Estimates for ideal, clean interfaces

At the ML-r2SCAN+rVV10 level, W2B (101)/TlF (100) (remark: this method failed a lab check: work of separation) shows a work of separation W_sep of 1 J m⁻².
At the ML-r2SCAN+rVV10 level, AgInS2 (101)/Cs2O (0001) shows a work of separation W_sep of 0.4 J m⁻².
According to ML-r2SCAN+rVV10, V2C (010)/Au (100) has a work of separation W_sep of 3.2 J m⁻².
At the ML-r2SCAN+rVV10 level, Pb (001) in contact with Y-terminated YB2 (0001) (remark: this method has passed no lab check, and failed one on pairs that react) shows a work of separation W_sep of 1.7 J m⁻².
According to ML-r2SCAN+rVV10, BaAg5 (0001)/Ni3Sn4 (100) has a work of separation W_sep of 2 J m⁻².
According to ML-r2SCAN+rVV10, TaB (010)/Ni (100) has a work of separation W_sep of 5.3 J m⁻².
According to ML-r2SCAN+rVV10, Pm-3n Mo3Ge(100) on Fm-3m K2PdCl6(100) (remark: this method failed a lab check: work of separation) has a work of separation W_sep of 2.2 J m⁻².
According to ML-r2SCAN+rVV10, I-42d MgGeAs2(100) on Pnma Mg2SiO4(101) has a work of separation W_sep of 1.6 J m⁻².